Estimated by a model fitted to DFT

compound  space group  system  method  remark  result
bulk 2H-MoS₂  P6₃/mmc, no. 194  Luᵢ diffusion, q=+1  ML-estimated DFT-r2SCAN  -  migration barrier 1.48 eV
hexagonal La₂O₃  P3̄m1, no. 164  Nbᵢ diffusion, q=0  estimated DFT-HSE06  -  migration barrier 1.37 eV
Si3N4  P63/m  Al migration by the interstitial mechanism, β-phase, charge -1  estimated DFT-HSE06  -  migration barrier 0.52 eV
HfO₂  Pca2₁, no. 29  interstitial C adjacent to Br incorporated on the O sublattice  ML-DFT-HSE06  -  E_bind (energy released on pairing) for Fermi energy at the conduction band edge 0.51 eV
bixbyite In₂O₃  Ia3̄, no. 206  Ta incorporated on the In sublattice adjacent to antisite In on the O sublattice  surrogate DFT-HSE06  -  E_bind (energy released on pairing) for (In_O-Ta_In)[7+] formed from In_O[5+] + Ta_In[2+] -2.28 eV
rhombohedral YOF  R3̄m, no. 166  Nᵢ diffusion, q=-1  ML-DFT-r2SCAN  -  migration barrier 1.49 eV
ZnO  -  interstitial Cl adjacent to a missing Zn atom  ML-estimated DFT-HSE06  shallow levels aren't counted  donor ionization energy (+/0) 2.16 eV
cubic diamond (C)  -  substitutional Sb adjacent to substitutional Na  ML-predicted DFT-HSE06  shallow levels aren't counted  (+/0) donor level above the valence band 0.95 eV
InGaZnO₄  P2/m, no. 10  Li incorporated on the In sublattice adjacent to Be incorporated on the In sublattice, chemically ordered alloy  ML-DFT-HSE06  shallow levels aren't counted  (2-/3-) triple acceptor level below the conduction band 1.15 eV
3C-SiC  F4̄3m, no. 216  interstitial Cr adjacent to Ba incorporated on the Si sublattice  ML-DFT-HSE06  -  E_bind (energy released on pairing) for (Ba_Si-Crᵢ)[0] formed from Ba_Si[-] + Crᵢ[+] 2.55 eV
MgO  Fm-3m  C on O's site next to interstitial K  ML-estimated DFT-HSE06  -  E_bind (energy released on pairing) for (C_O-Kᵢ)[5+] formed from C_O[4+] + Kᵢ[+] -0.95 eV
Si  -  interstitial Na adjacent to substitutional Bi  ML-predicted DFT-HSE06  shallow levels aren't counted  (2+/+) double donor level above the valence band 0.78 eV
GaN  -  I incorporated on the N sublattice adjacent to Ge incorporated on the Ga sublattice  ML-predicted DFT-HSE06  shallow levels aren't counted  (3+/+) transition level above the valence band 2.17 eV
sphalerite (ZnS)  -  Si incorporated on the Zn sublattice adjacent to Na incorporated on the Zn sublattice  ML-DFT-HSE06  shallow levels aren't counted  (+/-) transition level above the valence band 2.83 eV
cubic BAs  F-43m  As on B's site next to P on As's site  surrogate DFT-HSE06  -  E_bind (energy released on pairing) for (As_B-P_As)[0] formed from As_B[0] + P_As[0] 0.56 eV
rutile SnO2  P42/mnm  P on O's site next to interstitial Na  surrogate DFT-HSE06  shallow levels aren't counted  (6+/4+) transition level above the valence band 0.87 eV
AlAs  -  Niᵢ diffusion, q=+2  ML-predicted DFT-r2SCAN  -  migration barrier 0.71 eV
monoclinic ZrO2  P21/c  F on O's site next to interstitial N  estimated DFT-HSE06  -  E_bind (energy released on pairing) for (F_O-Nᵢ)[4+] formed from F_O[+] + Nᵢ[3+] -0.25 eV
α-BeO  -  F incorporated on the O sublattice adjacent to Br incorporated on the O sublattice  surrogate DFT-HSE06  shallow levels aren't counted  (2-/4-) transition level above the valence band 9.46 eV
GaAs  -  Re incorporated on the Ga sublattice adjacent to Cu incorporated on the Ga sublattice  surrogate DFT-HSE06  -  E_bind (energy released on pairing) for (Cu_Ga-Re_Ga)[+] formed from Cu_Ga[-] + Re_Ga[2+] 0.63 eV
fluorite-type NiSi₂  Fm3̄m, no. 225  diffusion of the Sb_Si-v_Si complex  surrogate DFT-r2SCAN  -  migration barrier 1.74 eV
α-Al₂O₃  R3̄c, no. 167  W incorporated on the Al sublattice adjacent to S incorporated on the O sublattice  surrogate DFT-HSE06  -  E_bind (energy released on pairing) for (S_O-W_Al)[2-] formed from S_O[0] + W_Al[2-] 1.02 eV
rock salt ZrN  Fm3̄m, no. 225  diffusion of the Zn_N-v_N complex  ML-predicted DFT-r2SCAN  -  migration barrier 3.7 eV
wurtzite AlN  P63mc  Li on Al's site next to Si on N's site  surrogate DFT-HSE06  -  E_bind (energy released on pairing) for (Li_Al-Si_N)[5+] formed from Li_Al[+] + Si_N[4+] 6.64 eV
α-quartz SiO₂  P3₂21, no. 154  interstitial N adjacent to a missing O atom  ML-DFT-HSE06  shallow levels aren't counted  (2+/+) double donor level above the valence band 0.45 eV
α-SnO  P4/nmm  In on Sn's site next to Sr on Sn's site  ML-estimated DFT-HSE06  shallow levels aren't counted  acceptor ionization energy (0/-) 0.12 eV
cubic Sc₂O₃  -  P incorporated on the O sublattice adjacent to N incorporated on the O sublattice  ML-estimated DFT-HSE06  -  E_bind (energy released on pairing) for neutral pair from neutral constituents 2.02 eV
HfZrO4  Pc  vacancy of Zr next to a vacancy of Zr, an ordered alloy  ML-estimated DFT-HSE06  shallow levels aren't counted  (3-/4-) transition level above the valence band 2.08 eV
rutile TiO2  P42/mnm  Zr on Ti's site next to interstitial C  estimated DFT-HSE06  -  E_bind (energy released on pairing) for (Zr_Ti-Cᵢ)[0] formed from Zr_Ti[0] + Cᵢ[0] 0.08 eV
β-Ga2O3  C2/m  Be on Ga's site next to C on Ga's site  ML-estimated DFT-HSE06  shallow levels aren't counted  (2+/+) double donor level above the valence band 0.58 eV
rutile GeO₂  -  missing O atom adjacent to La incorporated on the Ge sublattice  estimated DFT-HSE06  -  E_bind (energy released on pairing) for (La_Ge-v_O)[-] formed from La_Ge[-] + v_O[0] 1.08 eV
HfSiO₄  I4₁/amd, no. 141  Y incorporated on the Hf sublattice adjacent to Br incorporated on the O sublattice  surrogate DFT-HSE06  shallow levels aren't counted  (2+/+) double donor level above the valence band 0.13 eV